{"formula": "cesium ruthenium tin chloride CsRuSn2Cl8", "sg": "P-1", "xc": "ML-r²SCAN+rVV10 shifted to the HSE06 gap", "direct absorption onset at α = 10 μm⁻¹ [eV]": 2.76}
{"formula": "potassium hafnium selenide KHf4Se8", "sg": "R-3m", "xc": "ML-r²SCAN+rVV10", "E_coh per atom [eV per atom]": 5.33}
{"formula": "BaSrLa2Mn2Te4Se2", "sg": "P-1", "xc": "ML-r²SCAN+rVV10 and r²SCAN", "absolute infrared intensity of the most intense band [km/mol]": 348}
{"formula": "C12H12Cu2O8", "sg": "P2_1/c", "xc": "ML-r²SCAN+rVV10", "energy separation to the next conduction band [eV]": 0.00}